Estimates for ideal, clean interfaces

Formula; Theory; Remark; Work of separation [J m⁻²]
P63/mmc ruthenium(10-11) on top of Pm-3m LuPd(110); estimated r2SCAN+rVV10; -; 4.1
I41md niobium arsenide (103) on top of Fm-3m LaMg3(110); estimated r2SCAN+rVV10; -; 2.3
P-4m2 AlInP2(100) [zincblende (110)] on top of P-4m2 Ga2AsP(112) [zincblende (110)]; estimated r2SCAN+rVV10; -; 2.1
Fd-3m HfMo2(100) on P6/mmm ScB2(11-20); estimated r2SCAN+rVV10; -; 5.1
Cmcm LaRh(010) on top of Pnnm bismuth oxysulfide (110); estimated r2SCAN+rVV10; this method failed a lab check: work of separation; 1.8
I-42d silver gallium telluride (110) on top of R-3m aluminum carbide (0001); estimated r2SCAN+rVV10; -; 0.3
P-3m1 palladium ditelluride (0001) on top of R-3m PtTe(0001); estimated r2SCAN+rVV10; -; 0.7
Fm-3m Co2MnSi(110) on Fm-3m TaN(100); estimated r2SCAN+rVV10; -; 3
Pnnm ruthenium diphosphide (010) on top of Cmc21 aluminum tetraoxycarbide (110); estimated r2SCAN+rVV10; -; 1.1
P63/mmc AlTi4N3(0001) on top of P63/mmc zinc(0001); estimated r2SCAN+rVV10; -; 3.3
Fm-3m rhodium(111) on top of Pm-3m SmRh(110); estimated r2SCAN+rVV10; -; 3.8
P4/mmm NbIr(110) on top of Fm-3m cobalt(110); estimated r2SCAN+rVV10; -; 4.6
F-43m NiMnSb(100) on Fm-3m Fe3Al(110); estimated r2SCAN+rVV10; -; 3.3
P21/c Pt5Se4(001) on top of P63mc Ru7B3(11-20); estimated r2SCAN+rVV10; -; 2.7
P4132 Mo3Al2C(110) on Pnma CaSnO3(100); estimated r2SCAN+rVV10; this method failed a lab check: work of separation; 2.9
Pm-3m ErMg(111) on top of P6/mmm SrPd5(10-10); estimated r2SCAN+rVV10; -; 4.2
P4/mmm NbIr(110) on top of Pm-3m SrHg(110); estimated r2SCAN+rVV10; -; 2.3
P63/mmc chromium aluminum carbide (0001) on top of Pm-3m TiRe(100); estimated r2SCAN+rVV10; -; 5.7
Fm-3m germanium telluride (100) on top of P21/c Ag2SiS3(001); estimated r2SCAN+rVV10; -; 0.4
Fm-3m barium selenide (100) on top of Fd-3m magnesium scandium sulfide (100); estimated r2SCAN+rVV10; -; 0.4
Pm-3n V3Sb(111) on top of Pnma calcium hydride (001); estimated r2SCAN+rVV10; this method failed a lab check: work of separation; 2
I-42d copper indium diselenide (101) on top of Fd-3m germanium(111); estimated r2SCAN+rVV10; -; 1.2
P6/mmm scandium diboride (10-11) on top of Fm-3m titanium carbide (100); estimated r2SCAN+rVV10; -; 2.9
P63/mmc thulium(10-11) on top of Fm-3m hafnium nitride (100); estimated r2SCAN+rVV10; -; 2.5
Ni(001) on PtSi(011) (MnP structure); estimated r2SCAN+rVV10; this method has passed no lab check, and failed one on pairs that react; 3.7
Fm-3m CoSi2(110) on R3c BiAlO3(11-20); estimated r2SCAN+rVV10; this method failed a lab check: work of separation; 2.4
Fm-3m Co2MnAl(111) on P21/m NbSe3(10-1); estimated r2SCAN+rVV10; -; 2.1
R-3m NaInS2(10-14) on I4/mcm RbN3(112); estimated r2SCAN+rVV10; -; 0.3
lithium(110) on a C49-type titanium disilicide (010) substrate; estimated r2SCAN+rVV10; this method has passed no lab check, and failed one on pairs that react; 1.9
zirconium(0001) on a lithium fluoride (110) substrate; estimated r2SCAN+rVV10; this method failed a lab check: a work of adhesion's change between two substrates; 0.8
R-3m As(0001) on Fm-3m RbF(100); estimated r2SCAN+rVV10; this method failed a lab check: work of separation; 0.2
Im-3m tungsten(111) on top of Fm-3m Co2MnSi(110); estimated r2SCAN+rVV10; -; 4.4